{"compound": "La2MnNiRuSi", "space_group": "P21/m", "system": "(10-1) surface plane", "method": "ML-RPBE", "RPBE-calculated nitrogen adsorption energy ΔE_N* [eV]": -1.30}
{"compound": "YNb4S8", "space_group": "P63/mmc", "system": "(10-15) surface", "method": "ML-RPBE", "OH adsorption energy (RPBE) [eV]": -1.05}
{"compound": "BCo3La", "space_group": "Imma", "system": "(010) surface plane", "method": "ML-RPBE", "OH adsorption energy (RPBE) [eV]": -1.50}
{"compound": "Cs2P3", "space_group": "Fmmm", "system": "(111) surface plane", "method": "an ML model of the study of adsorption in HSE06 (starting from r²SCAN's structures)", "H adsorption energy (HSE06) [eV]": 0.36}